Estimates for ideal, clean interfaces

surrogate r2SCAN+rVV10 gives the Ta (110)/monoclinic tungsten trioxide-type WO3 (001) interface (remark: this method failed a lab check: a work of adhesion's change between two substrates) a work of separation of 2.87 J/m². surrogate r2SCAN+rVV10 predicts that P63/mmc Sm(0001) on I4/mmm BaO2(110) (remark: this method failed a lab check: work of separation) has a work of separation of 4.24 J/m². surrogate r2SCAN+rVV10 predicts that P6/mmm NbAu2(11-20) on Fm-3m NaF(100) (remark: this method failed a lab check: work of separation) has a work of separation of 0.73 J/m². surrogate r2SCAN+rVV10 gives the AgMg (110)/Zr-terminated 211 MAX-type Zr2SnC (0001) interface (remark: this method has passed no lab check, and failed one on pairs that react) a work of separation of 2.72 J/m². surrogate r2SCAN+rVV10 predicts that a cubic Ar (111)/hexagonal ZnO (0001)B stack has a work of separation of 0.2 J/m². surrogate r2SCAN+rVV10 predicts that a cubic TiRu (100)/cubic La (111) stack has a work of separation of 3.89 J/m². surrogate r2SCAN+rVV10 gives a L10 NbIr (101)/hexagonal YCu5 (0001) stack a work of separation of 4.04 J/m². surrogate r2SCAN+rVV10 gives a fcc Al (111)/cubic V3Ge (100) stack a work of separation of 3.33 J/m². surrogate r2SCAN+rVV10 predicts that C2/c Ta6S(001) on I4/mmm MoSi2(101) has a work of separation of 4.59 J/m². surrogate r2SCAN+rVV10 predicts that a cubic PbS (100)/hexagonal CdS (10-10) stack has a work of separation of 0.48 J/m². surrogate r2SCAN+rVV10 gives a cubic CoAl (110)/trigonal Si3N4 (10-10) stack (remark: this method failed a lab check: work of separation) a work of separation of 2.57 J/m². surrogate r2SCAN+rVV10 predicts that a D03 Fe3Si (100)/monoclinic Ni3Sn4 (100) stack has a work of separation of 3.81 J/m². surrogate r2SCAN+rVV10 gives a cubic LaZn (110)/tetragonal PbClF (001) stack (remark: this method failed a lab check: work of separation) a work of separation of 0.92 J/m². surrogate r2SCAN+rVV10 predicts that P-3m1 CaMg2As2(0001) on Cmcm NaAlF4(010) has a work of separation of 0.56 J/m². surrogate r2SCAN+rVV10 gives an orthorhombic BaPd (010)/rhombohedral As (0001) stack a work of separation of 0.8 J/m². surrogate r2SCAN+rVV10 predicts that a β-W (100)/cubic RbI (110) stack (remark: this method failed a lab check: work of separation) has a work of separation of 0.62 J/m².